Estimates for ideal, clean interfaces

ML-predicted r²SCAN+rVV10 run on C2 Ni5Ge3(100) with a P6/mmm YbSi2(11-20) overlayer finished: work of interfacial separation = 3 J/m²
ML-predicted r²SCAN+rVV10 run on Fd-3m Ti2C(110) with a Cmcm VB(010) overlayer finished: work of interfacial separation = 4.99 J/m²
ML-predicted r²SCAN+rVV10 run on CuZn(110) on YB2(10−11) (aluminium diboride structure) (remark: this method has passed no lab check, and failed one on pairs that react) finished: work of separation (WoS) = 2.59 J/m²
ML-predicted r²SCAN+rVV10 run on Fm-3m MgO(100) with an I-4 Cu2ZnSnS4(001) overlayer finished: work of interfacial separation = 0.57 J/m²
ML-predicted r²SCAN+rVV10 run on I-42d SiO2(001) with an I4/mmm In(001) overlayer (remark: this method failed a lab check: work of separation) finished: work of interfacial separation = 1.53 J/m²
ML-predicted r²SCAN+rVV10 run on Imm2 Cu2GeTe3(121) on I4/mcm W5Si3(101) finished: work of interfacial separation = 2.51 J/m²
ML-predicted r²SCAN+rVV10 run on P-31c Ti6O(10-10) on Pm-3n V3Sb(100) finished: work of interfacial separation = 4.48 J/m²
ML-predicted r²SCAN+rVV10 run on C2/m Ga2O3(100) with an I-42d MgSiAs2(101) overlayer finished: work of interfacial separation = 0.68 J/m²
ML-predicted r²SCAN+rVV10 run on I4/mmm TiAl3(001) on R-3c NdAlO3(01-12) (remark: this method failed a lab check: work of separation) finished: work of interfacial separation = 1.77 J/m²
ML-predicted r²SCAN+rVV10 run on P2_1/m TiS3(001) with a Fm-3m ZrC(100) overlayer (remark: this method failed a lab check: work of separation) finished: work of interfacial separation = 1.45 J/m²
ML-predicted r²SCAN+rVV10 run on P-3m1 AgScSe2(10-12) with a Cmcm YGe3(010) overlayer (remark: this method failed a lab check: work of separation) finished: work of interfacial separation = 1.61 J/m²
ML-predicted r²SCAN+rVV10 run on Im-3m Nb(110) on F-43m GaP(110) (remark: this method failed a lab check: work of separation) finished: work of interfacial separation = 3 J/m²
ML-predicted r²SCAN+rVV10 run on R32 Ni3S2(10-11) with an Im-3m V(110) overlayer finished: work of interfacial separation = 4.04 J/m²
ML-predicted r²SCAN+rVV10 run on F-43m GaAs(110) with a P6_3/mmc Re(0001) overlayer (remark: this method failed a lab check: work of separation) finished: work of interfacial separation = 2.61 J/m²
ML-predicted r²SCAN+rVV10 run on P63/mmc PtSb(10-10) on I4/mcm Mo5Ge3(110) finished: work of interfacial separation = 2.49 J/m²
ML-predicted r²SCAN+rVV10 run on P63/mmc Ti(0001) on Cmcm Hf3AlN(021) finished: work of interfacial separation = 4.21 J/m²
ML-predicted r²SCAN+rVV10 run on I4/mcm Ba3SiO5(001) with a Fd-3m MgSc2S4(100) overlayer finished: work of interfacial separation = 1.45 J/m²
ML-predicted r²SCAN+rVV10 run on Cu3Au(111) on NaF(110) (rock salt structure) (remark: this method failed a lab check: a work of adhesion's change between two substrates) finished: work of separation (WoS) = 0.58 J/m²
ML-predicted r²SCAN+rVV10 run on Li(110) bonded to B-terminated ZrB2(0001) (aluminium diboride structure) (remark: this method has passed no lab check, and failed one on pairs that react) finished: work of separation (WoS) = 4.38 J/m²
ML-predicted r²SCAN+rVV10 run on P6_3mc CdBr2(0001) [4H polytype] with a P-3m1 ZrTe2(0001) overlayer (remark: this method failed a lab check: work of separation) finished: work of interfacial separation = 0.25 J/m²
ML-predicted r²SCAN+rVV10 run on Fm-3m ErSb(100) with a Fm-3m NbN(100) overlayer finished: work of interfacial separation = 1.47 J/m²
ML-predicted r²SCAN+rVV10 run on C2/m In2Ge2O7(110) with a Fd-3m Ge(100) overlayer finished: work of interfacial separation = 1.3 J/m²
ML-predicted r²SCAN+rVV10 run on Re(0001) bonded to SnO2-terminated BaSnO3(001) (cubic perovskite structure) (remark: this method failed a lab check: a work of adhesion's change between two substrates) finished: work of separation (WoS) = 2.29 J/m²
ML-predicted r²SCAN+rVV10 run on Na(110) bonded to Al2SiO5(001) (andalusite structure) (remark: this method failed a lab check: a work of adhesion's change between two substrates) finished: work of separation (WoS) = 0.94 J/m²